Estimates, from a fitted model

Exercise 4. Use the fact that the ML-estimated static dielectric constant of Dy2 Mo7 O28 Zr2 is 6.2.
Example 2.3. cubic Ca₀.₉Sr₀.₁O [#225] has an ML-estimated static dielectric constant of 12.0.
Exercise 4. Use the fact that the ML-estimated static dielectric constant ε_s of In1 Se2 Te1 Tl1 is 23.6.
Using K1 O8 P1 Ta2? Its ML-estimated static dielectric constant is 32.
K1 Nb1 O7 S2 is described by an ML-estimated dielectric constant of 10.